| compound | symmetry | case | theory | ΔEf [eV] |
|---|---|---|---|---|
| HfB | I-4 | neutral Hf vacancy, Hf-rich | ML-DFT-r2SCAN | 4.70 |
| HgMn2S4 | Fd-3m | neutral S vacancy, S-rich | ML-DFT-r2SCAN | 0.98 |
| hexagonal W₂OsN | P6̄m2 | Vac_N⁰, nitrogen chemical potential at its upper limit | ML-DFT-r2SCAN | 2.65 |
| monoclinic Na₂BiSbTe₄ | P2/m | Vac_Te⁰, tellurium chemical potential at its upper limit | ML-r2SCAN+rVV10 | 1.97 |
| trigonal FeHfTe₂ | P3m1 | Vac_Te⁰, tellurium chemical potential at its upper limit | ML-DFT-r2SCAN | 2.77 |
| rhombohedral AlS | R3̄m | Vac_Al⁰, aluminum chemical potential at its upper limit | ML-r2SCAN+rVV10 | 2.70 |
| triclinic Y₂AgGe₂ | P1 | Vac_Ge⁰, germanium chemical potential at its upper limit | ML-DFT-r2SCAN | 1.76 |
| hexagonal PdSi | P6₃/mmc | Vac_Si⁰, silicon chemical potential at its upper limit | ML-DFT-r2SCAN | 0.56 |
| orthorhombic NaRhSi | Pnma | Vac_Na⁰, sodium chemical potential at its upper limit | ML-DFT-r2SCAN | 1.02 |
| tetragonal La₄YN₅ | I4/m | Vac_N⁰, nitrogen chemical potential at its upper limit | ML-DFT-r2SCAN | 1.97 |
| monoclinic KLaMo₂O₈ | C2/m | Vac_La⁰, lanthanum chemical potential at its upper limit | ML-DFT-r2SCAN | 14.71 |
| monoclinic LaMg₇O₁₂ | C2/c | Vac_O⁰, oxygen chemical potential at its upper limit | ML-DFT-r2SCAN | -0.18 |